Within ML-r2SCAN with HSE06 band edges, O vacancy in ScB3O6 (Cm) (in the growth that favours it most) (remark: further charges may be stable) is found to have a defect formation energy with EF halfway between the VBM and CBM of 1.6 eV.

Within ML-r2SCAN, Zr as a dilute alloying solute in Mn (P4_132) is found to have an impurity solution energy relative to its pure element of 0.2 eV.

Cs2Y2MnCdF14 (R-3) (temperature: 300 K) was studied in ML-r2SCAN, where its monoisotopic lattice thermal conductivity equals 0.9 W m-1 K-1.

The (001) surface of ZrVIn (P4/nmm) was studied in ML-r2SCAN, where its E_vac − EF equals 3.9 eV.

Within ML-r2SCAN, Zr3Cu4Si2/InAlP2(110) is found to have an interfacial energy of 0.3 J/m².

Cmc21 BaZnF4(010) on Pn-3m Cu2O(110) was studied in ML-r2SCAN+rVV10 with HSE06 band edges, where its valence band offset of BaZnF4 with respect to Cu2O equals -4.6 eV.

RbGaSe2 (C2/c) was studied in ML-GW (G0W0 from r2SCAN), where its predicted electronic band gap equals 4.0 eV.

The (110) surface of Hf2TcRh (Fm-3m) was studied in ML-r2SCAN, where its specific surface energy equals 2.5 J/m².